# Neural-network predictions (not first-principles results)

Calculations on Mg-site Co (Co_{Mg}) in MgHg₂S₃ in Imm2 with an ML model of the study of a defect (r2SCAN+rVV10, against HSE06's band edges) (remark: further charges may be stable) yield a ΔHf of the defect at EF = E_VBM + Eg/2 in its most favorable growth limit of 0.08 eV. With ML-r2SCAN, we obtain for an Y₃Cd gate on amorphous HfO₂, interfacial oxygen 7 nm⁻² (remark: a learned potential made the glass) an unrelaxed work of separation of 3.69 J m⁻². Calculations on the BaHfₓTi₁₋ₓO₃ (x = 0.25)/BaₓPb₁₋ₓTiO₃ (x = 0.5) interface on Sr₀.₅Pb₀.₅Zr₀.₅Ti₀.₅O₃(001) with an ML model of a dielectric-dependent hybrid with spin–orbit coupling (remark: this method failed a lab check) yield a valence band offset ΔEv (positive if lower in Ba₀.₅Pb₀.₅TiO₃) of -0.75 eV. With ML-PBEsol, we obtain for LaDyCo₂Cu₂ in P3m1 (remark: 4f levels left out) a predicted band-gap energy of 0.00 eV. Calculations on Sc₄Mo₅Zn₉ in P-6m2 with ML-r2SCAN yield a bulk resistivity at room temperature of 68 micro-ohm cm. With ML-r2SCAN, we obtain for a crystalline MoC gate on amorphous HfSiO₄ (remark: a learned potential made the glass; this method failed a lab check) an effective work function of 4.45 eV. Calculations on PaCdK in P63/mmc with ML-r2SCAN yield a K0 of 26.9 GPa. With ML-r2SCAN+rVV10 with HSE06 band edges, we obtain for a K(110) (Im-3m) contact on RbMnF₃(110) (Pm-3m) (remark: this method failed a lab check) an n-type barrier height of 1.25 eV. With ML-r2SCAN, we obtain for Y₃IrAg₃SnPb in P-6 a modulus of rigidity of 39.2 GPa. Calculations on Sr2Ti4S9F2 in C2/m (at 300 K) with ML-r2SCAN yield a monoisotopic lattice thermal conductivity of 1.59 W m-1 K-1. With an ML model of a learned potential, we obtain for glassy 35.6Al₂O₃-33.9Sc₂O₃-30.5SiO₂ (mol%) a density of 3.16 g/cm³. With ML-r2SCAN, we obtain for a crystalline HfSrN₂ gate on amorphous Al₂O₃ (remark: a learned potential made the glass; this method failed a lab check) an effective work function of 3.66 eV. With ML-r2SCAN, we obtain for Ca2YDyO6 in C2/m a ΔEf of -3.21 eV/atom. With ML-r2SCAN+rVV10, we obtain for the (110) surface of InGa2P3 in Cmc21 an ionisation energy of 5.57 eV. With ML-r2SCAN, we obtain for amorphous Si92La8 oxynitride with 5% N (remark: a learned potential made the glass) an energy of formation (E_form) of -2.86 eV/atom. Calculations on Cu and Ni on each other's sites in LaNiCu2 in P63/mmc (charge: 0) with ML-r2SCAN yield a formation energy of a close antisite pair of 0.15 eV. With ML-r2SCAN, we obtain for glassy 33.3In₂O₃-38.7SnO₂-24MgO-4ZnO (mol%) (remark: a learned potential made the glass) a static dielectric constant of 14.9. With ML-r2SCAN+rVV10, we obtain for a dilute Si impurity in elemental bismuth (Bi) in R-3m a ΔH_sol (elemental solute reference) of 1.23 eV. With ML-HSE06, we obtain for BiHfNbO₆ in P2₁2₁2₁ an electronic contribution to the dielectric constant of 4.94. Calculations on amorphous Al₀.₉N₀.₁O₁.₆/SiGe with ML-r2SCAN with hybrid band edges (remark: a learned potential made the glass; this method failed a lab check) yield a conduction band offset (Al₀.₉N₀.₁O₁.₆ relative to SiGe) of 2.09 eV. Calculations on Fr₁₂K₃BaZn₉F₃₇ in C2 with ML-HSE06 yield a predicted band-gap energy of 1.36 eV. Calculations on CaAl2(FeO3)2(OH)4·4H2O in P-1 with ML-r2SCAN+rVV10 yield a K0 of 69 GPa. Calculations on AgGa₅Te₈ in P-42m with ML-r2SCAN yield an isotopically pure average lattice thermal conductivity at room temperature (r2SCAN, BTE) of 2.62 W m-1 K-1. Calculations on glassy Sb₃₆P₈Mg₅₆ with ML-r2SCAN+rVV10 (remark: a learned potential made the glass) yield a Young's modulus of 46.8 GPa.